ordered Mg$_{0.5}$Cd$_{0.5}$Te (space group Pmn2$_1$)
functional: ML-r²SCAN+rVV10
hole mass (along c): 1.17 m_e

Mn$_2$CaTeO$_6$ (space group P2$_1$/m)
functional: ML-r2SCAN
hole mass (along c): 5.6 m_e

Cd4Se3S (space group P63mc)
functional: ML-r²SCAN+rVV10
hole mass (along c): 1.97 m_e

ZrBa$_5$SiO$_5$ (space group P1)
functional: ML-r2SCAN
hole mass (along c): 0.98 m_e